{"compound": "tetragonal BeGe2", "space_group": "P4_32_12", "method": "ML-r2SCAN meta-GGA", "hole effective mass [m₀]": 0.33}
{"compound": "VN(100) contact to ZnAl2O4(110)", "method": "ML-r2SCAN+rVV10 with HSE06 band edges", "remark": "this method failed a lab check", "Schottky barrier Φ_n [eV]": 2.22}
{"compound": "La6Ru2RhPt", "space_group": "R3", "method": "ML-r2SCAN meta-GGA", "predicted electronic band gap [eV]": 0.00}
{"compound": "rhombohedral Be6BiIn(BO3)6", "space_group": "R-3", "method": "ML-r2SCAN meta-GGA", "predicted electronic band gap [eV]": 4.66}
{"compound": "MgZnO (Mg fraction 0.125)/In0.1875Al0.5Ga0.3125N heterojunction, coherently strained to (0001)-oriented ZnO", "method": "ML-HSE06+SOC", "remark": "this method failed a lab check", "hole barrier from Mg0.125Zn0.875O into In0.1875Al0.5Ga0.3125N [eV]": 0.10}
{"compound": "V2O5(001) covered by MgSe(100)", "method": "ML-r2SCAN+rVV10", "remark": "this method failed a lab check", "interface separation energy [J/m2]": 0.60}
{"compound": "Te51Se49 glass", "method": "ML-r2SCAN+D3", "remark": "a learned potential made the glass", "E_form [eV per atom]": 0.06}
{"compound": "NaBaCrF6", "space_group": "P312", "method": "ML-r2SCAN+U", "formation energy [eV per atom]": -3.48}
{"compound": "I4/mcm Ba3SiO5(001) on P4/nmm AgLaOS(001)", "method": "ML-r2SCAN+rVV10 with HSE06 band edges", "hole barrier from Ba3SiO5 into AgLaOS [eV]": -0.10}
{"compound": "HfRh deposited on CdSe(000-1)", "method": "ML-r2SCAN meta-GGA", "interfacial energy γ [J/m2]": -0.05}
{"compound": "(2 1 1) tetragonal GaV4Pt5 surface", "space_group": "P4/m", "method": "ML-GGA-PBEsol", "γ_surf [J/m2]": 2.34}
{"compound": "monoclinic La3SbO3", "space_group": "C2/m", "system": "Eu on the La site, at the chemical potential limit most favorable to the defect", "method": "ML-r2SCAN with HSE06 band edges", "remark": "further charges may be stable", "formation energy ΔE_f with the Fermi level at the center of the bandgap [eV]": -0.27}